| Formula | Method | Unrelaxed work of separation [J/m²] |
|---|---|---|
| monolayer PtS2 on HfN(100) | ML-r2SCAN+rVV10 | 2.6 |
| 1L MoTe2 on a Sn (100) electrode | ML-r2SCAN+rVV10 | 0.4 |
| monolayer MoSi2N4 on HfTe2 | ML-r2SCAN+rVV10 | 0.3 |
| monolayer ZrS2 on Ir(111) | ML-r2SCAN+rVV10 | 1.7 |
| 1L BiOCl on a TiS2 electrode | ML-r2SCAN+rVV10 | 0.2 |
| 1L α-In2Se3 (octahedral In down) on a ZrN (100) electrode | ML-r2SCAN+rVV10 | 2.0 |
| 1L InSe on an As (0001) electrode | ML-r2SCAN+rVV10 | 0.2 |
| 1L MoSi2N4 on a ZrTe2 electrode | ML-r2SCAN+rVV10 | 0.3 |
| 1L MoSSe (S side down) on a Td-WTe2 electrode | ML-r2SCAN+rVV10 | 0.3 |
| 1L SnSe on a Sb (0001) electrode | ML-r2SCAN+rVV10 | 0.4 |
| 1L ZrS2 on a PtTe electrode | ML-r2SCAN+rVV10 | 0.3 |
| monolayer α-In2Se3 (octahedral In down) on Cd(10-10) | ML-r2SCAN+rVV10 | 0.5 |
| 1L PdS2 on a Fe (110) electrode | ML-r2SCAN+rVV10 | 3.3 |
| 1L PtSe2 on a RuAl (110) electrode | ML-r2SCAN+rVV10 | 1.8 |
| 1L α-In2Se3 (tetrahedral In down) on an Au (111) electrode | ML-r2SCAN+rVV10 | 0.5 |
| 1L ZrS3 on a Ru (0001) electrode | ML-r2SCAN+rVV10 | 3.0 |